# Estimates from a network trained on simulations for real and hypothetical materials (not simulated directly)

We ran ML-r²SCAN+rVV10 on TiSi2(111) (C49 type) covered by Mo(110) (remark: this method failed a lab check) and found that its work of separation is 4.20 J/m².